Machine-learning estimates, not calculations

La2O3 (P-3m1), Te migration by the vacancy mechanism, hexagonal, on O's site, paired with a vacancy of O, charge +2
functional: ML-estimated r²SCAN
migration barrier: 2.21 eV

bixbyite Sc$_{2}$O$_{3}$ (Ia$\bar{3}$), interstitial boron diffusion, q=-1
functional: surrogate r²SCAN
migration barrier: 1.68 eV

tetragonal SnO (P4/nmm), interstitial titanium diffusion, q=+2
functional: estimated HSE
migration barrier: 1.1 eV

monoclinic ZrO$_{2}$ (P2$_{1}$/c), interstitial zinc diffusion, q=+2
functional: ML-HSE
migration barrier: 2.11 eV